Calculated results with some random noise added

approximate HSE06 gives iron replacing a gallium atom paired with magnesium in place of one gallium atom in beta-Ga2O3 a binding energy (positive if they attract) (between neutral defects) of 0.18 eV.

approximate HSE06 gives the O_P-Zn_In pair in zinc-blende InP (space group F-43m) a binding energy, neutral complex from neutral partners of 2.48 eV.

approximate r2SCAN predicts that the interstitial Zr atom, q = +2 in WSe2 (space group P63/mmc) (bulk 2H, unpaired electrons: 2) (remark: r2SCAN's barrier changed by -0.15 eV from the smaller supercell to the larger, so it may not be converged in the cell's size) has a migration enthalpy (within the (0 0 1) plane) of 1 eV.

approximate HSE06 gives the first-neighbour pair formed by Si on the Al sublattice and a single Ti atom replacing Al in α-Al2O3 (space group R-3c) a binding energy (positive if they attract) (Si_Al(+1) + Ti_Al(-1) → Si_Al–Ti_Al(0)) of 1.04 eV.

approximate HSE06 gives the C_O-N_O pair in monoclinic HfO2 (remark: a level of C_O–N_O may be missing) a binding energy of the +1 complex of 2.28 eV.

approximate HSE06 gives the 1NN complex of Al occupying one Zn site with a vacancy on the Zn sublattice in wurtzite ZnO (space group P63mc) a 0/-1 thermodynamic level (from VBM) of 0.8 eV.

approximate HSE06 gives the K interstitial with charge +1 in ZrSiO4 (zircon-type) a hopping barrier for long-range diffusion (along [0 0 1]) of 0.17 eV.

approximate HSE06 predicts that a complex of Hf at a La site and substitutional Sr on the La sublattice in hexagonal La2O3 (remark: a level of Hf_La(0) may be missing) has a binding energy (positive if they attract) (Hf_La(0) + Sr_La(-1) → Hf_La–Sr_La(-1)) of 0.07 eV.

approximate HSE06 predicts that the Ga_In-Zn_In complex in c-In2O3 has a charge-neutral pair binding energy of 0.08 eV.

approximate HSE06 predicts that As on Si's site next to Ti on Si's site in 4H-SiC has a ε(+1/0) − E_V of 2.69 eV.

approximate HSE06 predicts that a vacancy of Si next to interstitial O in β-Si3N4 (remark: the host may rearrange around v_Si–O_i(-5); v_Si–O_i(-5) may not be converged; v_Si–O_i can rearrange into a lower defect; v_Si can rearrange into a lower defect; the host may rearrange around O_i(-2)) has a binding energy of the complex formed via v_Si(-3) + O_i(-2) → v_Si–O_i(-5) of -0.76 eV.

approximate HSE06 gives Ga on the Cd sublattice and substitutional Na on the Cd site on neighbouring sites in zinc-blende CdTe a binding energy of the complex formed via Ga_Cd(+1) + Na_Cd(-1) → Ga_Cd–Na_Cd(0) of 0.27 eV.

approximate HSE06 predicts that the F_O-Hf_Zr complex in monoclinic ZrO2 (space group P21/c) has a neutral binding energy of 0.55 eV.

approximate HSE06 gives Bi on Si's site next to C on Si's site in diamond cubic Si (space group Fd-3m) an energy lowering upon pairing, Bi_Si(+1) + C_Si(0) → Bi_Si–C_Si(+1) of 0.2 eV.

approximate HSE06 gives the N_O substitutional defect immediately neighbouring the N_O substitutional defect in rutile SnO2 a binding energy of the 0 complex of 0.06 eV.

approximate HSE06 predicts that interstitial hydrogen beside substitutional carbon on the nitrogen sublattice in sinoite (Si2N2O) (remark: C_N–H_i(-2) is lower with its parts further apart) has a thermodynamic charge transition level (0/-2) from the valence band of 5.9 eV.

approximate HSE06 predicts that the B_Ga-C_As pair in zinc-blende GaAs has a binding energy, neutral complex from neutral partners of -0.18 eV.

approximate HSE06 gives Pd in interstitial configuration with charge 0 in Cu2O (space group Pn-3m) (cuprite) a migration enthalpy (in all three dimensions) of 0.15 eV.

approximate HSE06 predicts that F on O's site next to Y on Hf's site in hafnon, HfSiO4 has a binding energy (attraction positive) for F_O(+1) + Y_Hf(-1) → F_O–Y_Hf(0) of 0.52 eV.

approximate r2SCAN predicts that Ru_i carrying total charge +1 in BN (space group P63/mmc) (hexagonal, unpaired electrons: 1) (remark: If the spin changes on the way, to 3 unpaired electrons, the barrier in r2SCAN could be as low as 1.15 eV; If the spin changes on the way, to 3 unpaired electrons, the barrier in HSE06 could be as low as 1.23 eV) has a long-range migration barrier (within the (0 0 1) plane) of 1.55 eV.

approximate HSE06 gives the Se_S-Ta_Mo pair in bulk 2H-MoS2 a pair binding energy at total charge -1 of 0.14 eV.

approximate r2SCAN predicts that Au-site Ru with an adjacent Au vacancy in fcc Au has an activation energy for migration (in all three dimensions) of 1.07 eV.

approximate HSE06 gives the 1NN complex of a single Li atom replacing Zn with a single Li atom replacing Zn in crystalline InGaZnO4, with Ga and Zn ordered in rows a binding energy (positive if they attract) (Li_Zn(-1) + Li_Zn(-1) → Li_Zn–Li_Zn(-2)) of -0.67 eV.

approximate HSE06 predicts that the O-on-As substitution in the first coordination shell of O at a site normally held by As in zinc-blende AlAs (remark: the host may rearrange around O_As–O_As(0)) has a pair binding energy (O_As(0) + O_As(0) → O_As–O_As(0)) of 1.58 eV.

approximate HSE06 predicts that Mg on Hf's site next to Ta on Hf's site in HfZrO4 (space group Pc) (an ordered alloy) (remark: the host may rearrange around Mg_Hf(0)) has a binding energy with pair and constituents neutral of 3.92 eV.

approximate HSE06 gives the Ga_Mg-V_Mg complex in rock-salt MgO a transition level above valence band (+1/0) of 0.93 eV.

approximate r2SCAN gives W substituting Co and migrating via a Co vacancy in hcp Co a kinetic barrier to long-range diffusion (in all three dimensions) of 0.6 eV.

approximate HSE06 gives Ru on interstitial sites in the +1 charge state in litharge-type SnO (unpaired electrons: 1) (remark: The search reached its limit of time before it had tried every likely hop, so a lower path is likelier than usual) an activation energy for migration (within the (0 0 1) plane) of 0.67 eV.

approximate r2SCAN gives diffusing Sb interstitials with charge -1 in zinc-blende ZnTe (remark: The final single points moved r2SCAN's barrier by +0.14 eV, so it depends on the k-points, or on which electronic state a run finds) a kinetic barrier to long-range diffusion (in all three dimensions) of 0.76 eV.

approximate HSE06 predicts that the Al_C substitutional defect with Mg substituting for C as its nearest neighbour in diamond (C) has a binding energy for all-neutral constituents of 4.08 eV.

approximate HSE06 predicts that the Al-on-Ga substitution in the first coordination shell of Cd at a site normally held by Ga in wurtzite GaN has a binding energy (positive if they attract) (between neutral defects) of 0.44 eV.